Pd₃Mo/HfSiO₄ stack by ML-r²SCAN (remark: a learned potential made the glass; this method failed a lab check) => effective work function of the metal on the dielectric 4.75 eV
crystalline HfTaC₂/SiO₂ stack by ML-r²SCAN (remark: a learned potential made the glass; this method failed a lab check) => effective work function of the metal on the dielectric 3.79 eV
crystalline Mo₃TiC₄/HfSiO₄ stack by ML-r²SCAN (remark: a learned potential made the glass; this method failed a lab check) => effective work function of the metal on the dielectric 4.63 eV
Si₃Al/HfO₂ stack by ML-r²SCAN (remark: a learned potential made the glass; this method failed a lab check) => effective work function of the metal on the dielectric 3.49 eV